compound  space group  case  functional  remark  valence band maximum below the vacuum level [eV]
GaZn2CuS4  I-4  (123) surface, from the bulk band edges  ML-r2SCAN  -  5.5
BaZrV2O8  C2/m  (101) surface, from the bulk band edges  ML-r2SCAN  -  7.7
V6AlPrSr4O22  C2/c  (001) surface, from the bulk band edges  ML-HSE06  4f levels left out  7.9
SrBiVO5  Pbca  (111) surface, from the bulk band edges  ML-HSE06  -  7.2
Cd2PdP2O8  C2/m  (100) surface, from the bulk band edges  ML-r2SCAN  -  6.1
β-CaB4O7  -  (010) surface, from the bulk band edges  ML-HSE06  -  8.2
PbCdGeS4  I-4  (103) surface, from the bulk band edges  ML-r²SCAN+rVV10  -  6.4
AlCd2LiS4  I-42m  (001) surface, from the bulk band edges  ML-HSE06  -  6.3
NiLa2O4  I4/mmm  (114) surface, from the bulk band edges  ML-r2SCAN  -  4.3
MoPbCaSrO6  Pc  (30-1) surface, from the bulk band edges  ML-HSE06  -  6.2
Co2O3  Pbcn  (130) surface, from the bulk band edges  ML-HSE06  -  7.5
As2TeS2  C2/m  (201) surface, from the bulk band edges  ML-r²SCAN+rVV10  -  5.3
UTe4Br5  P-1  (001) surface, from the bulk band edges  ML-r²SCAN+rVV10  -  6.0
GdSeO3F  P-1  (100) surface, from the bulk band edges  ML-r2SCAN  -  7.4
VAl2O2F6  P321  (20-21) surface, from the bulk band edges  ML-r²SCAN+U+rVV10  -  8.3
BiSnPt2Ti2  I-42d  (101) surface, from the bulk band edges  ML-HSE06  -  4.5
K2HgSe6Br7  P-1  (101) surface, from the bulk band edges  ML-HSE06  -  6.4
AlGa2AsSe3  Cm  (010) surface, from the bulk band edges  ML-r²SCAN+rVV10  -  5.4
CaY2O4  Pnma  (001) surface, from the bulk band edges  ML-HSE06  -  6.8
PuPbF6  R-3m  (0001) surface, from the bulk band edges  ML-r²SCAN+U  -  7.6
CoK4O4  P-1  (110) surface, from the bulk band edges  ML-HSE06  -  4.0
InPdF5  C2  (11-1) surface, from the bulk band edges  ML-HSE06  -  8.8
Zr3Mg2S8  C2/m  (100) surface, from the bulk band edges  ML-r2SCAN  -  6.1
InNa3As2  P21/c  (211) surface, from the bulk band edges  ML-r²SCAN+rVV10  -  3.4
Cr2O3  R-3  (11-26) surface, from the bulk band edges  ML-r2SCAN  -  5.8
CsRb3MgF6  R-3c  (01-12) surface, from the bulk band edges  ML-HSE06  -  6.7
Mg4CdS5  P3m1  (11-20) surface, from the bulk band edges  ML-r2SCAN  -  6.2
TaAlSr4O8  P21/c  (010) surface, from the bulk band edges  ML-HSE06  -  4.5
GdBO2Te  Cmc21  (100) surface, from the bulk band edges  ML-r2SCAN  -  4.5
Cu5GeO4  Pnnm  (110) surface, from the bulk band edges  ML-r2SCAN  -  5.2
CeBaO3  R-3c  (10-11) surface, from the bulk band edges  ML-r²SCAN+U  -  4.8
W2MgNdO8  P-1  (100) surface, from the bulk band edges  ML-HSE06  4f levels left out  4.7